These calculated values have been blurred a little, so none is exact

At the approximate HSE06 level, the nearest-neighbour configuration of the N_O substitutional defect and one Si atom in place of a host Hf atom in monoclinic HfO2 (remark: some electrons of N_O–Si_Hf(-2) may be the host's own; some electrons of N_O–Si_Hf(-3) may be the host's own) shows a -2/-3 ionization level above the VBM of 5.29 eV.